crystal, symmetry, system, theory, remark, result
largely disordered Al3Lu on amorphous HfO2, -, -, ML-r²SCAN, a learned potential made the glass; this method failed a lab check, metal gate effective work function 3.49 eV
film of anti-ThCr2Si2-type La2BiO2(101) on tetragonal SnO2(110), -, -, ML-r²SCAN+rVV10, this method failed a lab check, ideal work of separation (W_sep) 1.62 J m-2
Ru, P63/mmc, dilute Ta solute, ML-r²SCAN, -, enthalpy of solution from the pure element -0.71 eV
GaF2, #136, -, "ML-r²SCAN, quasi-harmonic to first order", -, mean linear thermal expansion coefficient at room temperature from r2SCAN 19.3 10⁻⁶/K
La3O4Cl, #123, -, ML-r²SCAN+rVV10, -, formation energy per atom -3.61 eV/atom
a-Fe44Al23Si21B12, -, -, ML-r²SCAN, a learned potential made the glass, dens. 5.41 g cm⁻³
SiGe(001) with a PdCoO2 overlayer, -, -, ML-r²SCAN with HSE06 band edges, this method failed a lab check, electron barrier height 0.53 eV
ordered Zr0.5Ti0.5As, #123, -, ML-r²SCAN, -, ω_p 5.43 eV
Hg2GeBi4(001) slab, #139, -, ML-r²SCAN, -, γ_surf 0.24 J m-2
K2Ba2PtI6Br4, Pbam, -, ML-r²SCAN+rVV10, -, formation energy per atom -1.51 eV/atom
melt-quenched amorphous Zr0.91B0.09O1.649N0.204, -, -, ML-r²SCAN, a learned potential made the glass, static k value 23.9
C10H8Cu3I3N2S, P-1, -, ML-r²SCAN+rVV10, -, predicted E_g 1.42 eV
amorphous Al2O3–LaNi interface, -, -, ML-r²SCAN, a learned potential made the glass, ideal work of separation with unrelaxed surfaces 2.63 J m-2
CsLiSnCl6, #149, -, ML-r²SCAN+rVV10, -, hole effective mass m_h* 13.1 m0
ZrHf2Ga, #139, -, ML-r²SCAN, -, bulk modulus B_0 111 GPa
"PtGa2 on Si(111), with segregated Pt", -, -, ML-r²SCAN with HSE06 band edges, this method failed a lab check, electron barrier height 0.69 eV
melt-quenched amorphous (SiO2)0.64(SrO)0.31(GeO2)0.05, -, -, ML-r²SCAN with HSE06's shift, a learned potential made the glass; this method failed a lab check, predicted E_Tauc 5.97 eV
film of hexagonal TaSi2(0001) on cementite-type Cr3C(011), -, -, ML-r²SCAN+rVV10, this method failed a lab check, ideal work of separation (W_sep) 5.05 J m-2
Pb4Sb2O(112) slab, #139, -, ML-r²SCAN+rVV10, -, γ_surf 0.37 J m-2
monolayer ZrSe2 on Ir(100), -, -, ML-r²SCAN+rVV10, -, work of separation without relaxation 1.80 J m-2
W2NiB2, #1, -, ML-r²SCAN, -, ω_p 2.73 eV
Co5Pd7Se8, #6, -, ML-r²SCAN, -, bulk modulus B_0 97 GPa
TiMnPt2, #139, -, ML-r²SCAN, -, ω_p 3.86 eV
CdFe4V2O12, P1, -, ML-r²SCAN+U, -, m_e* 13.3 m0
Nb(110)/fluorite-type PbF2(111) interface, -, -, ML-r²SCAN+rVV10 with HSE06 band edges, -, electron barrier height 2.18 eV
Mg3N2, R-3c, -, ML-r²SCAN, -, total (electronic + ionic) dielectric constant 12.1
Sc9Mn5Pd10, #5, -, ML-r²SCAN, -, resistivity ρ at 300 K 79 μΩ·cm
melt-quenched amorphous Ga13Te82Se5, -, -, ML-r²SCAN+rVV10, a learned potential made the glass, per-atom formation energy -0.03 eV/atom
La0.5Bi0.5Ga0.25Sc0.75O3/YScO3 heterojunction grown on SrHf0.5Ge0.5O3(001), -, -, an ML model of a dielectric-dependent hybrid+SOC, this method failed a lab check, hole barrier from La0.5Bi0.5Ga0.25Sc0.75O3 into YScO3 0.73 eV
amorphous Pd41Fe24P23B12, -, -, ML-r²SCAN, a learned potential made the glass; the modulus is about 15% above a fully relaxed glass's, E 102 GPa
AlGa6SnHg, #166, -, ML-r²SCAN, -, shear modulus of elasticity 12.1 GPa
LaNb3In2AgPd9, #123, -, ML-r²SCAN, -, formation energy per atom -0.47 eV/atom